Output of a DFT surrogate for real and hypothetical materials:

* indium(II) selenide (space group P6₃/mmc, hexagonal), bromine substituting for selenium (Br_Se), under the most favorable growth conditions for the defect: ML-r²SCAN+rVV10 with HSE06 band edges (remark: further charges may be stable) defect formation enthalpy with the Fermi energy at midgap 0.51 eV
* Mg₂Ga₇Cu₄Sn (space group F4̄3m, cubic): ML-r2SCAN meta-GGA bulk modulus K 81 GPa
* Ca₂NiUO₆ (space group Fm3̄m, cubic), (331)-oriented surface, from the bulk band edges: ML-r²SCAN+U VBM depth below vacuum 5.33 eV
* a-SnWOH (atomic ratio Sn:W:O:H = 50:20:13:17, ρ = 2.481 g/cm³): ML-r²SCAN+rVV10 (remark: a learned potential made the glass) formation energy relative to the pure elements -0.05 eV atom⁻¹
* KGe2P3 (space group Imm2): ML-r²SCAN+rVV10 predicted electronic band gap 0.12 eV
* HfRu₆Ga₅ (space group P2/m, monoclinic): ML-r2SCAN meta-GGA ΔH_f -0.45 eV atom⁻¹
* alpha-elemental chromium, single tin impurity atom: ML-r2SCAN meta-GGA solution enthalpy referenced to the pure solute element 1.06 eV
* Gd₃LuSi₃ (space group Pnma, orthorhombic): ML-r2SCAN meta-GGA predicted electronic band gap 0.00 eV
* barium digermanate (space group Cmce, orthorhombic), potassium substituting for barium (K_Ba): ML-DD-RSH-CAM (remark: further charges may be stable) acceptor ionization energy (0/−) 1.86 eV
* a-Ta₁₆.₉Si₁₂Mg₄.₂Ti₂.₁O₄₄.₇N₂₀.₁: ML-HSE06 hybrid DFT (remark: a learned potential made the glass) predicted band gap E_g including band-tail states 3.30 eV
* AgNbS₃ (space group P1, triclinic): ML-r²SCAN+rVV10 predicted electronic band gap 0.34 eV
* BaMnSiP₄O₁₆ (space group P1̄, triclinic): ML-r²SCAN+U and HSE06 high-frequency dielectric constant 3.16
* Ag₃SbSe₂S₂ (space group C2, monoclinic), interstitial hydrogen atom (Hᵢ): ML-HSE06 hybrid DFT (remark: further charges may be stable) transition level ε(+/0) measured from the VBM 0.98 eV
* BeIn₂GeAs₄ (space group I4̄2m, tetragonal), (110)-oriented surface: ML-r²SCAN+rVV10 E_surf 0.80 J/m^2
* CsKBeBr₄ (space group P2₁/m, monoclinic): ML-r²SCAN+rVV10 electron effective mass m* 0.36 mₑ
* C2H2Rb2N8O5 (space group Pc): ML-r²SCAN+rVV10 electron effective mass m* 15.7 mₑ
* Ba₃NiSb₂O₉ (space group P6₃/mmc, hexagonal): ML-r²SCAN+U predicted electronic band gap 3.33 eV
* KRbAgSnPtS4 (space group Pmn21): ML-r²SCAN+rVV10 elastic shear modulus 13.9 GPa
* Nb₃Ge₃Se₄S₈ (space group P4/mmm, tetragonal): ML-r²SCAN+rVV10 predicted electronic band gap 0.00 eV
* amorphous Si37As31Se32: ML-r²SCAN+rVV10 (remark: a learned potential made the glass) Young's modulus E 30.5 GPa
* Rb₂NaRhCl₆ (space group P3̄m1, trigonal), (101̄2)-oriented surface: ML-r²SCAN+rVV10 E_surf 0.26 J/m^2
* CsCN3O6 (space group P21/c): ML-HSE06 hybrid DFT predicted electronic band gap 4.52 eV
* Ba6RhPd (space group P-31c), (10-10) surface: ML-RPBE DFT (RPBE) adsorption energy for N* -0.34 eV
* Ba5As2OS (space group Cmc21): ML-r²SCAN+rVV10 electron effective mass m* 0.38 mₑ